Approximate values from a learned model for known or invented materials:

Tm2GeTe4 in Pnma, (210) facet by ML-RPBE => adsorption energy of N by RPBE 0.90 eV
La8Rh2Ag in C2/m by ML-r2SCAN meta-GGA => predicted band gap 0.00 eV
interface between RuSb and silicon (110), with Ba segregation by ML-r2SCAN meta-GGA => interface energy -0.27 J/m²
NiIn(BO3)2 in P2_1/m by ML-r²SCAN+U and HSE06 => static dielectric constant 11.0
a-Al0.9Si0.1O1.33N0.15/InAlAs2 insulator-semiconductor interface by ML-r²SCAN with hybrid band edges (remark: a learned potential made the glass; this method failed a lab check) => electron barrier 1.89 eV
crystalline VWN2 on amorphous Al2O3 by ML-r2SCAN meta-GGA (remark: a learned potential made the glass; this method failed a lab check) => effective work function 3.79 eV
C14H14OSe in P-1, N substitutional on O (N_O) by ML-HSE06 hybrid DFT (remark: further charges may be stable) => transition level above valence band (+1/0) 0.01 eV
CdHg4Se4S in Imm2, (010) facet, from the bulk band edges by ML-r2SCAN meta-GGA => ionization potential 5.62 eV
Si8Ge8Pd6RuAu in R3m by ML-r2SCAN meta-GGA => shear modulus 32.7 GPa
Na3LiNiSn4O12 in P2/m by ML-HSE06 hybrid DFT => predicted band gap 2.67 eV
Li2NiGa in F-43m, (110) facet by ML-r2SCAN meta-GGA => work function 3.73 eV
Zr5Mn4Pt in P4/mmm, (001) surface by ML-r2SCAN meta-GGA => surface energy 1.56 J/m2